As2S11 (P1) by ML-r²SCAN -> static permittivity 5.67
HfAs2S2 (R-3m) by ML-r2SCAN and r2SCAN+rVV10 -> static permittivity 16.7
La4Lu2In2Te9S3 (C2/m) by ML-r²SCAN -> static permittivity 19.2
Ba7ThTa15MoO48 (P3) by ML-r²SCAN -> static permittivity 19.1
Lu2ZnO4 (C2/m) by ML-r2SCAN and HSE06 -> static permittivity 15.6
niobium oxide dichloride (C2) by ML-r2SCAN and r2SCAN+rVV10 -> static permittivity 12.3
cadmium zirconate (R-3) by ML-r2SCANh -> static permittivity 15.9
CdBeSe2 (Pna21) by ML-r²SCAN -> static permittivity 9.2
La2ScSbO7 (Imma) by ML-r²SCAN -> static permittivity 21.3
BiTa29N50 (Amm2) by ML-r²SCAN -> static permittivity 45.2
CuAgBi2Br4Cl4 (P-1) by ML-r²SCAN -> static permittivity 16.0
ScB2O4 (C2/c) by ML-r2SCAN+U and HSE06 -> static permittivity 10.2